Estimated by a model fitted to DFT

Calculations on Cu2ZnGeTe4(100) with a BaHfN2(001) overlayer with surrogate r2SCAN+rVV10 yield a work of separation of 0.54 J/m². Calculations on MoP2(010) with an IrGe4(10-10) overlayer with surrogate r2SCAN+rVV10 yield a work of separation of 1.6 J/m². Calculations on CsBr(110) with a DyNiSb(100) overlayer with surrogate r2SCAN+rVV10 yield a work of separation of 0.67 J/m². Calculations on NaCl(100) with a ZrGe2(010) overlayer with surrogate r2SCAN+rVV10 (remark: this method failed a lab check: work of separation) yield a work of separation of 0.88 J/m².